Calculated results with some random noise added

Q: What does approximate DFT-HSE06 give for a defect pair of H in an interstitial position and H in an interstitial position in 4H-carborundum?
A: The binding energy (positive means attraction) for Fermi energy at mid-gap is 1.17 eV.

Q: What does approximate DFT-HSE06 give for a defect pair of F incorporated on the O sublattice and Sr incorporated on the Hf sublattice in monoclinic hafnium dioxide in P2_1/c, #14 (remark: the host may rearrange around F_O–Sr_Hf(+1))?
A: The trap depth Ec − Et (+1/−1) is 4.88 eV.

Q: What does approximate DFT-HSE06 give for La incorporated on the Zr sublattice in hafnium zirconate in Pc, #7 (ordered alloy structure) (remark: the host may rearrange around La_Zr(+1))?
A: The trap level Et − Ev (+1/0) is 0.63 eV.

Q: What does approximate DFT-r2SCAN give for B_i diffusion in gallia in C2/m, #12 (β-phase, charge state +3)?
A: The Em along [0 1 0] is 1.04 eV.

Task: estimate the approximate DFT-HSE06 result for Cl on O's site next to a vacancy of Al in α-Al2O3 in R-3c (remark: Cl_O–v_Al(+3) can rearrange into a lower defect; Cl_O–v_Al can rearrange into a lower defect; v_Al(+2) can rearrange into a lower defect; the host may rearrange around v_Al(+2); v_Al can rearrange into a lower defect).
Answer: binding energy (positive means attraction) for Cl_O^{+1} + V_Al^{+2} → (Cl_O–V_Al)^{+3} 1.97 eV

Task: estimate the approximate DFT-HSE06 result for a defect pair of Mn incorporated on the Ga sublattice and F in an interstitial position in wurtzite gallium(III) nitride (remark: Mn_Ga–F_i can rearrange into a lower defect; F_i can rearrange into a lower defect).
Answer: binding energy (positive means attraction) for neutral pair from neutral constituents 1.35 eV